Properties predicted by machine learning (not first-principles results).

formula	symmetry	case	method	result
Ti15Sc4La6O45	P1, No. 1	-	ML-r²SCAN shifted to the HSE06 gap	direct absorption onset at α = 10 μm⁻¹ 4.9 eV
MgYRbBr6	P-31c, No. 163	-	ML-r²SCAN+rVV10	valence-band hole effective mass within the ab plane 8 mₑ
Cu2YAl2TlO7	P4/mmm, No. 123	-	ML-r²SCAN	inverse volume compressibility 126 GPa
CoLaCaO4	I4mm, No. 107	-	ML-r²SCAN	paramagnetic Curie temperature θp -222 K
HgTa2	I4/mmm, No. 139	-	ML-r²SCAN	interband part of Im ε(ω) at a photon energy of 2 eV 22
In4Sn3O12	P-1	interstitial S	ML-r²SCAN, against HSE06's band edges	distance of the deepest charge transition level from the closer band edge 1.0 eV
La2TaN2	C2/m	-	ML-r²SCAN	average sound velocity 3.0 km s⁻¹
CdMgGe2P4	I-4, No. 82	-	ML-r²SCAN	F_vib(200 K) 26 meV atom⁻¹